Estimates for ideal, clean interfaces

Q: What does estimated r²SCAN+rVV10 give for P3̄m1 Ag₂F(101̄0) with a P2₁/c MoO₂(101̄) overlayer?
A: The work of separation (WoS) is 0.8 J/m^2.

Q: What does estimated r²SCAN+rVV10 give for I4/mcm Mo5Ge3(100) on Im-3m V(100)?
A: The work of separation (WoS) is 3.7 J/m^2.

Q: What does estimated r²SCAN+rVV10 give for I4̄2d MgGeP₂(001) with a Fm3̄m Co₂MnGa(100) overlayer (remark: this method failed a lab check: work of separation)?
A: The work of separation (WoS) is 3.2 J/m^2.

Q: What does estimated r²SCAN+rVV10 give for P63/mmc AuSn(0001) on Pm-3m TmAu(111)?
A: The work of separation (WoS) is 2.9 J/m^2.